A fitted model's guesses for real and hypothetical materials

KAcSiSe4 (P21/m), Se vacancy, in the growth that favours it most by ML-r2SCAN+rVV10 with HSE06 band edges (remark: further charges may be stable) => formation energy with Fermi level in mid gap 1.47 eV
interface of ZnS$_{1-x}$Te$_x$ (x = 0.3125) with GaAs$_{1-x}$Sb$_x$ (x = 0.25), coherently strained to (110)-oriented GaAs$_{0.4375}$P$_{0.5625}$ by ML-HSE06 with spin–orbit coupling (remark: this method failed a lab check) => hole barrier from the first layer into the second -1.10 eV
calcium(001)–lithium tantalate (11$\bar{2}$0) (lithium niobate type) interface by ML-r2SCAN+rVV10 with HSE06 band edges => electron barrier 0.51 eV
SiTeS (P4$_2$/nmc) by ML-HSE06 => estimated band gap 1.43 eV
Sr$_2$B$_6$O$_{11}$ (P4/ncc) by ML-r2SCAN => mean lattice thermal conductivity with one isotope of each element at 300 K by the Boltzmann equation in r2SCAN 4.4 W/(m K)
calcium(111)–Sn-terminated strontium stannate (010) (orthorhombic perovskite type) interface by ML-r2SCAN+rVV10 with HSE06 band edges => electron barrier -0.16 eV
As (P63/mmc), dilute W solute by ML-r2SCAN+rVV10 => heat of solution from its element 2.35 eV
N$_{18}$H$_{26}$ (P$\bar{1}$) by ML-r2SCAN+rVV10 => hole mass 8.6 m_e